Values estimated by a neural network for known or invented materials (not first-principles results):

| compound | symmetry | system | functional | remark | result |
|---|---|---|---|---|---|
| Ga0.125Al0.875N/Al0.8125In0.1875N heterostructure (substrate: GaN(10−10)) | - | - | ML-HSE06 + spin-orbit coupling | this method failed a lab check | band offset VBM(Al0.875Ga0.125N) − VBM(In0.1875Al0.8125N) -0.21 eV |
| Ti3NbB7O19 | No. 61 | - | ML-r²SCAN | - | clamped-ion permittivity ε∞ computed with the r2SCAN functional 3.74 |
| amorphous (SnO2)0.702(ZnO)0.251(Ga2O3)0.047 | - | - | ML-r²SCAN | a learned potential made the glass | εs 14.4 |
| CsTlGa2Re2Sn2O13 | P-3m1 | at 300 K | ML-r²SCAN | - | lattice thermal conductivity κ_pure of isotopically pure material 2.63 W m⁻¹ K⁻¹ |